None of the values below was calculated or measured; each is a machine-learned estimate of what the named method would yield. Some random noise has been added.

Estimated r2SCAN predicts the segregation energy for one Li atom in an interstitial position in the interfacial region of TaB2/Si(111) (remark: an idealized interface) to be -0.3 eV.
The bulk-to-interface segregation energy obtained with estimated r2SCAN for one B atom in place of a host Si atom located at the SiGe(001)/Ni2Si boundary (remark: an idealized interface) is -0.9 eV.
As for a single C interstitial where Er (hcp) meets Si(111) (remark: an idealized interface), the segregation energy (minimum dopant energy over interface sites minus its energy within the semiconductor) with estimated r2SCAN comes out at -3.8 eV.
Q: What is the estimated r2SCAN interfacial segregation energy for an interstitial Ni atom at the boundary between Si(001) and a film of RuZn3 (relaxed from COD 7007706) (remark: an idealized interface)? A: -1.1 eV.
In the case of the Zn_i defect at the buried interface of Ti3Rh5-covered SiGe(110) (remark: an idealized interface), the dopant segregation energy from estimated r2SCAN is -2.6 eV.
For a system consisting of a single Fe interstitial at the Si(110) face beneath a layer of Al (remark: an idealized interface), the estimated r2SCAN interfacial segregation energy is -3.0 eV.
Modelling the Zn_i defect at the interface that Si(111) forms with Y5Ge3 (remark: an idealized interface) with estimated r2SCAN, one finds that the interface segregation energy (referenced to the dopant inside the semiconductor, negative if the best interface site attracts it) is -2.14 eV.
For reference, the estimated r2SCAN segregation energy (dopant energy at the best interface site minus that inside the semiconductor) for a single F interstitial at the buried interface of Zr5Ge3 (Mn5Si3 type)-covered Si(111) (remark: an idealized interface) is -2.53 eV.
For the Na_i defect at the plane of contact between TaGe2 and Si(110) (remark: an idealized interface), the dopant segregation energy (positive if the dopant prefers the semiconductor interior to every interface site) at the estimated r2SCAN level of theory is -1.50 eV.
In the case of the NbGe2/Si(110) heterointerface hosting the H_i defect (remark: an idealized interface), the segregation energy per dopant atom from estimated r2SCAN is about -1.29 eV.
Result for an interstitial N atom sitting between the Lu (hcp) film and the Si(110) surface (remark: an idealized interface), estimated r2SCAN level, interfacial dopant segregation energy: about -4.0 eV.
Note on the Ag_i defect in the interfacial region of Ta5Si3/Si(111) (remark: an idealized interface): dopant segregation energy (positive if the dopant prefers the semiconductor interior to every interface site) with estimated r2SCAN is -1.6 eV.
What does estimated r2SCAN give for the segregation energy (final minus initial energy as the dopant leaves the semiconductor interior for the best interface site) of substitutional C sitting between the Au (fcc) film and the SiGe(110) surface (remark: an idealized interface)? -0.20 eV.
Going by estimated r2SCAN, the segregation energy (energy change on moving the dopant from inside the semiconductor to its most stable interface site) for an interface between HfGa3 and Si(110) containing Be on a host lattice site (remark: an idealized interface) should be -1.6 eV.
If estimated r2SCAN is used for interstitial S at the interface of Si(111) with an overlayer of CaAl2 (remark: an idealized interface), the resulting minimum segregation energy (interface minus semiconductor interior, at the most favourable site) is about -4.4 eV.
Turning to substitutional Mg where Pd meets SiGe(110) (remark: an idealized interface), the estimated r2SCAN energy of segregation (dopant at the optimal interface site minus dopant in the semiconductor) amounts to about -2.66 eV.
